Estimates, from a fitted model

For each compound: ML-estimated enthalpy of formation [eV/atom]; ML-estimated modulus of compression [GPa]; ML-estimated volume per atom [Å³]
Gd5H9W3O21: -2.40, 86, 10.95
EuMg2H6: -0.43, 41.8, 11.39
Pd3O4: -0.51, 174, 11.95
Fe2IrIn: -0.12, 169, 14.50
Cs2MnBr6 (Fm-3m): -1.45, 12.1, 33.8
Ti2Ni21B6: -0.33, 227, 9.89
Ag8SiO6: -0.73, 84, 14.69
FeSi3: -0.24, 150, 13.07
Sc3InO6: -3.43, 183, 12.12
Al4V3: -0.26, 134, 14.70
ordered LuI1.5Cl4.5: -1.43, 11.4, 31.9
AlKH2CO5: -2.06, 41.4, 10.66
Pt5Ge: -0.19, 246, 15.03
RbNa2: 0.01, 4.65, 54.9
Co8P: -0.16, 191, 11.05
YClO4: -1.54, 58, 14.36
YMoF9: -3.14, 22.8, 14.58
ScRh2: -0.66, 180, 16.02
ZnCdCl4: -1.38, 20.6, 25.6
H3Hf: -0.33, 130, 7.18
Ba2Ge3O8: -2.47, 71, 16.17
Ta7Si: -0.19, 210, 17.40
BeWO4: -2.51, 174, 10.04
K3Li3Ca3H14Pd: -0.46, 28.7, 13.37
BaVBiO5: -2.40, 45.4, 16.50
PbC: 0.92, 92, 18.47
SP2O6: -1.89, 21.0, 13.88
Eu0.47Ba0.53O: -3.05, 86, 18.75
NIO2Cl2: -0.10, 10.5, 22.1
BaTiSi3: -0.55, 71, 20.5
TiGeO4: -2.60, 215, 10.06
Eu2Rh2O5Cl2: -2.18, 99, 14.77